SiIrTe$_4$ (space group C2/m, #12) by ML-r2SCAN+rVV10 → interband ε$_2$ at 1 eV 17.6
Fm-3m Ag(111)/I4/m Ti$_5$Te$_4$(110) junction by ML-r2SCAN+rVV10 → V$_{CPD}$ 0.74 eV
P6$_3$/mmc Sc$_2$O$_2$S(0001)/Fm-3m LaMg$_3$(100) junction by ML-r2SCAN+rVV10 → closest atomic contact across the interface 2.14 Å
Na$_3$PtF$_7$ (space group Cm, #8) by ML-r²SCAN → ω$_{max}$ 633 1/cm